{"compound": "Li5Sr3CuSi3O12", "space_group": "#4", "method": "ML-DFT-r2SCAN", "valence-band hole effective mass [mₑ]": 15.8}
{"compound": "Bi12MnO20", "space_group": "#197", "method": "ML-r²SCAN+U", "valence-band hole effective mass [mₑ]": 3.6}
{"compound": "K3NO4", "space_group": "#62", "method": "ML-DFT-r2SCAN", "valence-band hole effective mass [mₑ]": 16.9}
{"compound": "ScIn2GaS6", "space_group": "#15", "method": "ML-r²SCAN+rVV10", "valence-band hole effective mass [mₑ]": 1.26}
{"compound": "NdCr19O48", "space_group": "Im-3", "method": "ML-r²SCAN+U", "valence-band hole effective mass [mₑ]": 15.4}
{"compound": "LaCuIO6", "space_group": "#149", "method": "ML-DFT-r2SCAN", "valence-band hole effective mass [mₑ]": 12.9}
{"compound": "Fr4Te2Br3F9", "space_group": "#164", "method": "ML-DFT-r2SCAN", "valence-band hole effective mass [mₑ]": 4.0}
{"compound": "PbCrTlCl6", "space_group": "#163", "method": "ML-r²SCAN+rVV10", "valence-band hole effective mass [mₑ]": 1.47}
{"compound": "CsKCrO4", "space_group": "#11", "method": "ML-DFT-r2SCAN", "valence-band hole effective mass [mₑ]": 9.4}
{"compound": "NaTlCuF6", "space_group": "#102", "method": "ML-DFT-r2SCAN", "valence-band hole effective mass [mₑ]": 12.2}
{"compound": "Rb2SnTe3", "space_group": "C2/m", "method": "ML-r²SCAN+rVV10", "valence-band hole effective mass [mₑ]": 1.43}
{"compound": "YScS3", "space_group": "#70", "method": "ML-DFT-r2SCAN", "valence-band hole effective mass [mₑ]": 0.79}
{"compound": "Li2ZnGeO4", "space_group": "#31", "method": "ML-DFT-r2SCAN", "valence-band hole effective mass [mₑ]": 3.6}
{"compound": "TeSe7O8", "space_group": "P31m", "method": "ML-r²SCAN+rVV10", "valence-band hole effective mass [mₑ]": 2.90}
{"compound": "Cu5Zn4Mo3O18", "space_group": "#15", "method": "ML-DFT-r2SCAN", "valence-band hole effective mass [mₑ]": 12.9}
{"compound": "ordered K0.5Na0.5ReO4", "space_group": "#12", "method": "ML-DFT-r2SCAN", "valence-band hole effective mass [mₑ]": 6.9}
{"compound": "ordered Cd0.8Zn0.2S", "space_group": "#160", "method": "ML-DFT-r2SCAN", "valence-band hole effective mass [mₑ]": 1.06}
{"compound": "Fr3BiH5Pd2Se", "space_group": "Cc", "method": "ML-DFT-r2SCAN", "valence-band hole effective mass [mₑ]": 2.92}
{"compound": "langasite-type Ca3Ga3TaSi2O14", "method": "ML-DFT-r2SCAN", "valence-band hole effective mass [mₑ]": 6.5}
{"compound": "CsGa2CuSe4", "space_group": "#63", "method": "ML-r²SCAN+rVV10", "valence-band hole effective mass [mₑ]": 1.22}
{"compound": "Pb3LaMn2Ta2O12", "space_group": "#2", "method": "ML-r²SCAN+U", "valence-band hole effective mass [mₑ]": 4.6}
{"compound": "Na2SbBr5", "space_group": "#5", "method": "ML-r²SCAN+rVV10", "valence-band hole effective mass [mₑ]": 1.32}
{"compound": "Si2Ni3GeO9", "space_group": "#15", "method": "ML-r²SCAN+U, without spin-orbit coupling, averaged at 300 K, over all directions", "direction-averaged hole mass [mₑ]": 7.4}
{"compound": "SrLi2SiS4", "space_group": "I222", "method": "ML-DFT-r2SCAN", "valence-band hole effective mass [mₑ]": 0.94}
{"compound": "InGaUCl6", "space_group": "#163", "method": "ML-r²SCAN+U", "valence-band hole effective mass [mₑ]": 2.26}
{"compound": "Y3GaTiS7", "space_group": "#173", "method": "ML-DFT-r2SCAN", "valence-band hole effective mass [mₑ]": 1.24}
{"compound": "CdMn2Cl6", "space_group": "P42/mnm", "method": "ML-r²SCAN+U", "valence-band hole effective mass [mₑ]": 2.98}
{"compound": "K3YSb2S8", "space_group": "#59", "method": "ML-r²SCAN+rVV10", "valence-band hole effective mass [mₑ]": 1.42}
{"compound": "Cs2Li2In2Te2S3", "space_group": "#2", "method": "ML-r²SCAN+rVV10", "valence-band hole effective mass [mₑ]": 1.67}
{"compound": "YAlSeO6", "space_group": "#1", "method": "ML-DFT-r2SCAN", "valence-band hole effective mass [mₑ]": 6.2}
{"compound": "ErZnO3", "space_group": "P21/c", "method": "ML-r²SCAN+U", "valence-band hole effective mass [mₑ]": 2.41}
{"compound": "C12H11BrN2O", "space_group": "#2", "method": "ML-r²SCAN+rVV10", "valence-band hole effective mass [mₑ]": 7.9}